According to ML-r2SCAN+U, SnF3 [P21/c] has an electron effective mass of 0.94 m_e.
At the ML-r2SCAN+rVV10 level, B16H10I2O2 [C2/c, #15] shows an electron effective mass of 3.0 m_e.
According to ML-r2SCAN+rVV10, C8H7F3O6PbS [P-1, #2] has an electron effective mass of 4.8 m_e.
According to ML-DFT (r2SCAN), SiOI2 [Pna21, #33] has an electron effective mass of 0.94 m_e.
At the ML-DFT (r2SCAN) level, Cs2B12Br12 [R-3, #148] shows an electron effective mass of 0.80 m_e.
According to ML-r2SCAN+rVV10, Zr2MnMo2W3O20 [Pm, #6] has an electron effective mass of 2.37 m_e.
At the ML-DFT (r2SCAN) level, Na4CeYSc2Te8 [R-3m] shows an electron effective mass of 0.93 m_e.
According to ML-r2SCAN+rVV10, Rb6ScAlBi4 [Ibam, #72] has an electron effective mass of 0.221 m_e.